Machine-learning estimates.

With ML-r²SCAN, we obtain for BaCdTe2 [P3m1, #156] (remark: without LO-TO splitting) a top optical phonon of 150 cm-1. Calculations on La2Cu2O5 [P4/nbm] with ML-r²SCAN (remark: without LO-TO splitting) yield a top optical phonon of 604 cm-1. With ML-r²SCAN, we obtain for La3YZn2Sn2O12 [P-1] (remark: without LO-TO splitting) a top optical phonon of 653 cm-1. With ML-r²SCAN, we obtain for N2O3Zr3 [Cmc21, #36] (remark: without LO-TO splitting) a top optical phonon of 779 cm-1. With ML-r²SCAN, we obtain for AuF6RbZn2 [C2/m, #12] (remark: without LO-TO splitting) a top optical phonon of 516 cm-1. With ML-PBEsol, we obtain for Dy7Ga8O24Sm [Pnma, #62] (remark: without LO-TO splitting) a top optical phonon of 694 cm-1. Calculations on AlO6ScW [P-31c, #163] with ML-r²SCAN (remark: without LO-TO splitting) yield a top optical phonon of 844 cm-1. Calculations on Ge2H3N2NaO3 [P21/m, #11] with ML-r²SCAN (remark: without LO-TO splitting) yield a top optical phonon of 3646 cm-1.